{"formula": "TiTe–6H-SiC(0001) interface", "xc": "ML-r²SCAN with HSE06 band edges", "remark": "this method failed a lab check", "Schottky barrier to the conduction band [eV]": 0.52}